Estimated by a model fitted to DFT

At the ML-r²SCAN level, Te migration by the vacancy mechanism in Ge [Fd-3m] (diamond-cubic, on Ge's site, paired with a vacancy of Ge, charge +1) shows a migration barrier of 1.23 eV.